Crystal & Space group & Theory & Remark & Result \\
\hline
NaSbO3/Sr0.5Pb0.5SnO3 on SrTiO3(001) & - & an ML model of a dielectric-dependent hybrid+SOC & this method failed a lab check & valence band offset ΔE$_{v}$ (positive if lower in the second layer) -1.48 eV \\
RhPt4B2 & P42/mnm & ML-r2SCAN & - & rigidity modulus 58 GPa \\